# ML estimates

Q: What does ML-DFT (r2SCAN) give for BiCdO3 (R3, no. 146)?
A: The cohesive energy (E_coh) is 3.5 eV/atom.

Task: estimate the ML-DFT (r2SCAN) result for Ti4Zr2YO (P-3m1, no. 164).
Answer: cohesive energy (E_coh) 5.3 eV/atom

Task: estimate the ML-DFT (r2SCAN) result for NaHg2O2Br (P6222).
Answer: cohesive energy (E_coh) 2.4 eV/atom

Q: What does ML-DFT (r2SCAN) give for Zr4In5Si3Ni14Pt (Cm, no. 8)?
A: The cohesive energy (E_coh) is 4.9 eV/atom.